Machine-learning estimates, not calculations

β-Mn-type Mo<sub>3</sub>Al<sub>2</sub>C(100) covered by monoclinic Pt<sub>5</sub>Se<sub>4</sub>(001) / ML-predicted r2SCAN+rVV10 / work of separation: 2.46 J/m²
Fm-3m Ca(110) on Im-3m Nb(110) / ML-predicted r2SCAN+rVV10 / work of separation: 1.75 J/m²
rhombohedral RbLaO<sub>2</sub>(10-14) covered by cubic carbon(100) / ML-predicted r2SCAN+rVV10 / work of separation: 1.15 J/m²
Pm-3m YB6(110) on Pm-3m NiAl(110) / ML-predicted r2SCAN+rVV10 / work of separation: 2.84 J/m²
rhombohedral CaPdF<sub>6</sub>(01-12) covered by trigonal gallium phosphate (10-10) / ML-predicted r2SCAN+rVV10 / work of separation: 0.59 J/m²
Pbcn Mo2C(101) on P63/mmc MnBi(10-10) / ML-predicted r2SCAN+rVV10 / work of separation: 2.56 J/m²
hexagonal cadmium selenide (11-20) covered by tetragonal Ti<sub>5</sub>Te<sub>4</sub>(110) / ML-predicted r2SCAN+rVV10 (remark: this method failed a lab check: work of separation) / work of separation: 0.35 J/m²
triclinic HZO(110) [baddeleyite (110)] covered by bcc tantalum(100) / ML-predicted r2SCAN+rVV10 (remark: this method failed a lab check: work of separation) / work of separation: 2.22 J/m²
tetragonal InGaP<sub>2</sub>(100) [zincblende (110)] covered by L12 HfIr<sub>3</sub>(111) / ML-predicted r2SCAN+rVV10 (remark: this method failed a lab check: work of separation) / work of separation: 3.06 J/m²
D03 LaMg<sub>3</sub>(110) covered by NaTl-type LiGa(111) / ML-predicted r2SCAN+rVV10 / work of separation: 1.24 J/m²
orthorhombic SrSi<sub>6</sub>N<sub>8</sub>(100) covered by cubic ScPt(110) / ML-predicted r2SCAN+rVV10 (remark: this method failed a lab check: work of separation) / work of separation: 2.29 J/m²
P-3m1 NiTe2(0001) on Fm-3m NaCl(100) / ML-predicted r2SCAN+rVV10 (remark: this method failed a lab check: work of separation) / work of separation: 0.21 J/m²
R-3m PtCoO2(01-12) on Pmn21 Ag3PSe4(010) / ML-predicted r2SCAN+rVV10 (remark: this method failed a lab check: work of separation) / work of separation: 0.91 J/m²
cubic HfRu(110) covered by orthorhombic BaPd(010) / ML-predicted r2SCAN+rVV10 / work of separation: 1.94 J/m²
orthorhombic tin monosulfide (100) covered by trigonal titanium disulfide (0001) / ML-predicted r2SCAN+rVV10 / work of separation: 0.49 J/m²
cementite-type Cr<sub>3</sub>C(010) covered by cubic niobium carbide (100) / ML-predicted r2SCAN+rVV10 / work of separation: 4.62 J/m²